Machine-learning estimates, not calculations

a hexagonal BaAg5(11-21)/rhombohedral PdCoO2(0001) stack was studied in ML-estimated r²SCAN+rVV10, where its work per unit area to separate the interface into two free surfaces equals 3 J/m^2. Pbcn Mo2C(010) on P6422 TaSi2(10-11) was studied in ML-estimated r²SCAN+rVV10, where its work per unit area to separate the interface into two free surfaces equals 4.2 J/m^2. a Cu3Au-type NbIr3(110)/hexagonal Hf(10-11) stack was studied in ML-estimated r²SCAN+rVV10, where its work per unit area to separate the interface into two free surfaces equals 6.2 J/m^2. Within ML-estimated r²SCAN+rVV10, the polar orthorhombic hafnia-type ZrO2(210)/Li(110) interface (remark: this method failed a lab check: a work of adhesion's change between two substrates) is found to have a reversible work per unit area to separate the interface into two free surfaces of 1.5 J/m^2. Within ML-estimated r²SCAN+rVV10, P21/m TaS3(10-2) on I41/amd Sn(100) is found to have a work per unit area to separate the interface into two free surfaces of 0.4 J/m^2. R-3m LaCuO2(01-12) on Cmcm Sr3Sn2O7(100) was studied in ML-estimated r²SCAN+rVV10, where its work per unit area to separate the interface into two free surfaces equals 0.8 J/m^2. P63/mmc Ta3AlC2(0001) on R-3m NaTmS2(0001) was studied in ML-estimated r²SCAN+rVV10 (remark: this method failed a lab check: work of separation), where its work per unit area to separate the interface into two free surfaces equals 1.3 J/m^2. a tetragonal ZrH2(101)/B2 HoHg(111) stack was studied in ML-estimated r²SCAN+rVV10, where its work per unit area to separate the interface into two free surfaces equals 1.9 J/m^2. Within ML-estimated r²SCAN+rVV10, a trigonal Ni2In3(10-10)/trigonal Mg4Ta2O9(0001) stack (remark: this method failed a lab check: work of separation) is found to have a work per unit area to separate the interface into two free surfaces of 1.1 J/m^2. a tetragonal Ta3B2(100)/hexagonal Zn(0001) stack was studied in ML-estimated r²SCAN+rVV10, where its work per unit area to separate the interface into two free surfaces equals 3.1 J/m^2. a trigonal BaZnO2(01-12)/cubic TiPtGe(100) stack was studied in ML-estimated r²SCAN+rVV10, where its work per unit area to separate the interface into two free surfaces equals 2 J/m^2. a rutile-type RuO2(101)/monoclinic Sr2Ru3O10(100) stack was studied in ML-estimated r²SCAN+rVV10, where its work per unit area to separate the interface into two free surfaces equals 1.2 J/m^2.